Formula, Symmetry, System, Method, Result
Na4Cd2Ag3OsCl16, #74, (1 1 0) facet, ML-r2SCAN+rVV10, surface energy 0.3 J/m²
EuCu3Mo7Ru7S28O4, #143, -, ML-r2SCAN+U, shear modulus 28 GPa